## BiCs4InSn2 [C2/c]
ML-hybrid DFT (HSE06) results
high-frequency dielectric constant ε∞: 7.98

## ZrSe3 monolayer/Td-WTe2
ML-r2SCAN+rVV10 with HSE06 band edges results
remark: this method failed a lab check
Schottky barrier to the conduction band: 0.39 eV

## AgKTe4Y2 [Cmcm]
ML-DFT (r2SCAN) results
ε_elec from r2SCAN: 7.56

## GeIrSe [P21], I substitutional on Se
ML-hybrid DFT (HSE06) results
remark: further charges may be stable
charge-state transition level (+/0) referenced to the VBM: 0.95 eV

## BaTe4Y2 [Cmcm]
ML-hybrid DFT (HSE06) results
predicted energy gap: 1.08 eV

## Cs2ReOCl5 [I4mm], (105) surface
an ML model of the study of adsorption in HSE06 (starting from r2SCAN's structures) results
ΔE_ads(CO) at the HSE06 level: -0.25 eV

## amorphous Ge28Te8S64 (at.%)
ML-r2SCAN+rVV10 results
remark: a learned potential made the glass
density: 2.90 g/cm3

## largely disordered NiSr on amorphous Al2O3
ML-DFT (r2SCAN) results
remark: a learned potential made the glass; this method failed a lab check
effective gate work function φm,eff: 3.16 eV

## Al2Hg3Se6(11-20) slab [R3]
ML-r2SCAN+rVV10 results
γ_surf: 0.42 J m⁻²

## LaO5SiSm [P-1]
ML-hybrid DFT (HSE06) results
remark: 4f levels left out
predicted energy gap: 6.38 eV

## amorphous Si40Al30Zr30 oxynitride with 30% N
ML-r2SCAN+rVV10 results
remark: a learned potential made the glass
Young's modulus: 138 GPa

## Ta3MnNi2Ge3 [P3m1]
ML-DFT (r2SCAN) results
mean linear CTE at 300 K: 7.3 ppm/K

## P6/mmm AlB2(10-12) on Fdd2 PtF4(100)
ML-r2SCAN+rVV10 with HSE06 band edges results
remark: this method failed a lab check
Schottky barrier to the conduction band: 1.58 eV

## In [P63/mmc], isolated Ge impurity
ML-DFT (r2SCAN) results
solution energy relative to the elemental solute: 0.70 eV

## CdGaSbSe [R3m], Ba substitutional on Cd
ML-r2SCAN+rVV10 with HSE06 band edges results
remark: further charges may be stable
charge-state transition level (0/-) referenced to the VBM: 1.31 eV

## Ag10Cd10La7(101) slab [P4/nmm]
ML-DFT (r2SCAN) results
work function: 3.40 eV

## orthorhombic CrB(010)/trigonal TiTe2(0001) junction
ML-r2SCAN+rVV10 results
remark: this method failed a lab check
work of separation (WoS): 1.85 J m⁻²

## amorphous Mo53Hf38Zr9 oxide
ML-r2SCAN+rVV10 results
remark: a learned potential made the glass
Young's modulus: 70 GPa

## amorphous Sn0.59B0.21Zr0.2O1.729N0.11
ML-DFT (r2SCAN) results
remark: a learned potential made the glass
total dielectric constant (electronic + ionic): 15.1

## Au4CaZn(20-21) slab [P-6m2]
ML-DFT (r2SCAN) results
γ_surf: 0.87 J m⁻²

## Hf(0001) deposited on HfSiO4(100)
ML-r2SCAN+rVV10 results
remark: this method failed a lab check
interfacial cleavage energy: 1.71 J m⁻²

## amorphous C93H7 (2.656 g/cc)
ML-r2SCAN+rVV10 results
remark: a learned potential made the glass
E_form: 0.57 eV/atom

## Fr2I3K [P-3m1]
ML-r2SCAN+rVV10 results
hole mass: 3.15 m_0

## Bi2Se3 monolayer/graphite
ML-r2SCAN+rVV10 with HSE06 band edges results
remark: this method failed a lab check
Schottky barrier to the conduction band: -0.61 eV